These calculated values have been blurred a little, so none is exact.

System: the In0.25Ga0.75As/GaAs(001) heterojunction; functional: approximate DFT-HSE06; conduction band offset (In0.25Ga0.75As less GaAs): -0.3 eV.
The electron barrier from the lower sheet into the upper that approximate r2SCAN+rVV10 with HSE06 band edges assigns to monolayer PtTeS stacked on monolayer molybdenum ditelluride (remark: unreliable, as it has next to no gap) is about -1.61 eV.
Next is the Si-La pair (Si_Hf–La_Zr) in ordered Hf0.5Zr0.5O2 (Pc, ordered alloy) (remark: the host may rearrange around La_Zr–Si_Hf(+1)), where approximate PBE0 puts the transition level above valence band (+1/0) at about 1.47 eV.
With the approximate r2SCAN+rVV10 with HSE06 band edges functional, the conduction offset (film less substrate) for yttrium scandate (100) covered by zinc germanium phosphide (110) works out to about -1.5 eV.
